Machine-learning estimates for materials that may not exist:

ML-DFT-r2SCAN run on Lu2NiSi6(021) surface (Cmmm) finished: E_ads of H2O (r2SCAN) = -0.85 eV
ML-DFT-r2SCAN run on La3V2PtIn3 (P-62m) finished: shear modulus = 29.7 GPa
ML-DFT-r2SCAN run on BePtO3 (R-3c), temperature: 300 finished: lattice contribution to the thermal conductivity at 300 K (directional average, single isotope per element, r2SCAN + BTE) = 44 W m⁻¹ K⁻¹
ML-DFT-HSE06 run on Mg4W3Mo2N10Cl2 (Cmcm) finished: estimated electronic band gap = 1.06 eV
ML-r²SCAN with HSE06 band edges run on Mg2TiO4 (P4122), Cl on O's site, in the growth that favours it most (remark: further charges may be stable) finished: defect formation enthalpy with the Fermi energy at midgap = -0.17 eV
ML-DFT-r2SCAN run on Zr2SnO5 (P21/c), at 300 K finished: κ_L (isotopically pure) = 2.98 W m⁻¹ K⁻¹
ML-DFT-r2SCAN run on NbAlO4 (P3), temperature: 300 finished: lattice contribution to the thermal conductivity at 300 K (directional average, single isotope per element, r2SCAN + BTE) = 4.0 W m⁻¹ K⁻¹
ML-DFT-r2SCAN run on amorphous Mg0.62Al0.38O0.61N0.39 (remark: a learned potential made the glass) finished: estimated bandgap energy with band tails included = 2.35 eV
ML-DFT-r2SCAN run on La2ThRu2C3O12 (Cmm2) finished: hole effective mass = 9.3 mₑ
ML-r²SCAN+rVV10 run on YAg(100)/monoclinic gallium oxide (100) interface, lattice match 2 (remark: this method failed a lab check) finished: separation work = 2.61 J m⁻²
ML-r²SCAN+rVV10 run on amorphous WO3-TiO2 (molar ratio 60:40) (remark: a learned potential made the glass) finished: material density = 5.01 g cm⁻³
ML-DFT-r2SCAN run on Sr8Mn2LiN8 (C2/m) finished: estimated electronic band gap = 0.00 eV
ML-DFT-HSE06 run on Li3Zr4F19(012) surface (P-1), from the bulk band edges finished: ionization potential = 11.38 eV
ML-DFT-r2SCAN run on amorphous Hf48Ta24Cu19Al9 oxide (remark: a learned potential made the glass) finished: static relative permittivity = 17.8
ML-DFT-r2SCAN run on Y2Ni (Fddd) finished: estimated electronic band gap = 0.00 eV
ML-DFT-r2SCAN run on Ca2AlSnRu2O10 (P21212) finished: formation enthalpy = -2.15 eV atom⁻¹
ML-r²SCAN with HSE06 band edges run on VNi2 on Si(111) (remark: this method failed a lab check) finished: E_c − E_F at the interface = 0.56 eV
ML-DFT-r2SCAN run on Y4Zn2Sn2S (C2/m) finished: compression modulus = 70 GPa
ML-r²SCAN+rVV10 with HSE06 band edges run on CsK2PtO2 (Pnnm), iron dopant on a potassium site (remark: further charges may be stable) finished: acceptor ionization energy (0/1-) = 2.12 eV
ML-r²SCAN and r²SCAN+rVV10 run on ScInTe3 (Ama2) finished: ε_∞ = 9.2
ML-r²SCAN with HSE06 band edges run on CaSb2O6 (calcium metaantimonate) (P-31m), gallium dopant on an antimony site (remark: further charges may be stable) finished: acceptor ionization energy (0/1-) = 1.93 eV
ML-r²SCAN+rVV10 with HSE06 band edges run on AlInP2(100) [zincblende (110)]/bismuth oxyselenide (103) junction finished: VBO (film relative to the substrate) = 0.37 eV
ML-HSE06 + SOC run on interface of In0.8125Al0.1875P with Al0.1875Ga0.8125P on In0.6875Al0.3125P(001) (remark: this method failed a lab check) finished: CBO (second layer relative to the first layer) = -0.15 eV
ML-DFT-r2SCAN run on Tl4P2O7 (thallous pyrophosphate) (P-3m1) finished: ε_∞ = 4.02
ML-r²SCAN+rVV10 run on amorphous Se74As21S5 (remark: a learned potential made the glass) finished: modulus of elasticity = 12.8 GPa
ML-r²SCAN+rVV10 with HSE06 band edges run on Pnnm FeAs2(010) on F-43m CdTe(110) finished: VBO (film relative to the substrate) = -0.01 eV
ML-r²SCAN+rVV10 run on tantalum nitride (10-10) (P-6m2)/magnesium scandium sulfide (100) interface (remark: this method failed a lab check) finished: separation work = 0.56 J m⁻²
ML-DFT-r2SCAN run on Na2PdS2 (Immm), at 300 K finished: κ_L (isotopically pure) = 4.6 W m⁻¹ K⁻¹
ML-DFT-r2SCAN run on BaMg5As4 (P-3m1) finished: lattice contribution to the thermal conductivity at 300 K (directional average, single isotope per element, r2SCAN + BTE) = 1.54 W m⁻¹ K⁻¹
ML-r²SCAN with HSE06 band edges run on Na4SrP2 (Pcca), Ca on Na's site (remark: further charges may be stable) finished: trap level E_t − E_v (1+/0) = 1.52 eV
ML-DFT-r2SCAN run on CdP7 (P21212) finished: electronic part of the relative permittivity at the r²SCAN level = 10.4
ML-DFT-r2SCAN run on amorphous Fe78Si16Co6 (remark: a learned potential made the glass) finished: material density = 7.22 g cm⁻³